ML-r2SCAN gives SrMgSi2P4 (I-4) (temperature: 300) a direction-averaged phonon thermal conductivity of the isotopically pure crystal at room temperature from the Boltzmann transport equation with r2SCAN of 2.7 W m⁻¹ K⁻¹.

ML-r2SCAN predicts that ordered Mg0.4Cd0.6S (I-4m2) has a direction-averaged phonon thermal conductivity of the isotopically pure crystal at room temperature from the Boltzmann transport equation with r2SCAN of 8 W m⁻¹ K⁻¹.

ML-r²SCAN+U gives Sr2CrSbO6 (P21/c) (at 300 K) an isotopically pure κph of 4 W m⁻¹ K⁻¹.

ML-r2SCAN gives Na22Ge4S9 (P1) a direction-averaged phonon thermal conductivity of the isotopically pure crystal at room temperature from the Boltzmann transport equation with r2SCAN of 0.7 W m⁻¹ K⁻¹.

ML-r²SCAN+rVV10 predicts that GeTeS (Amm2) (at 300 K) has an isotopically pure κph of 2.2 W m⁻¹ K⁻¹.

ML-r²SCAN+rVV10 predicts that BaInP (P3m1) (at 300 K) has an isotopically pure κph of 5 W m⁻¹ K⁻¹.

ML-r²SCAN+rVV10 predicts that RbTlSe5 (Cm) (at 300 K) has an isotopically pure κph of 0.4 W m⁻¹ K⁻¹.

ML-r2SCAN gives BaAu2F8 (I422) (at 300 K) an isotopically pure κph of 1.0 W m⁻¹ K⁻¹.

ML-r²SCAN+rVV10 gives Ca3BAsS7 (Pnma) (at 300 K) an isotopically pure κph of 0.8 W m⁻¹ K⁻¹.

ML-r2SCAN gives Bi7TiSb24Se48 (Cm) a direction-averaged phonon thermal conductivity of the isotopically pure crystal at room temperature from the Boltzmann transport equation with r2SCAN of 0.6 W m⁻¹ K⁻¹.

ML-r2SCAN gives Mg2SiS4 (Pnma) (at 300 K) an isotopically pure κph of 5 W m⁻¹ K⁻¹.

ML-r²SCAN+rVV10 gives Be3SiAs2Te2 (Pmma) a direction-averaged phonon thermal conductivity of the isotopically pure crystal at room temperature from the Boltzmann transport equation with r2SCAN of 62 W m⁻¹ K⁻¹.

ML-r2SCAN predicts that ZnThF6 (R-3m) (at 300 K) has an isotopically pure κph of 2.5 W m⁻¹ K⁻¹.

ML-r2SCAN gives Na2ZnSn (Cmcm) a direction-averaged phonon thermal conductivity of the isotopically pure crystal at room temperature from the Boltzmann transport equation with r2SCAN of 1.3 W m⁻¹ K⁻¹.

ML-r2SCAN gives Mg21Al2O24 (C2/m) (at 300 K) an isotopically pure κph of 24 W m⁻¹ K⁻¹.

ML-r2SCAN gives Be2PbSiAs4 (P-3) a direction-averaged phonon thermal conductivity of the isotopically pure crystal at room temperature from the Boltzmann transport equation with r2SCAN of 18 W m⁻¹ K⁻¹.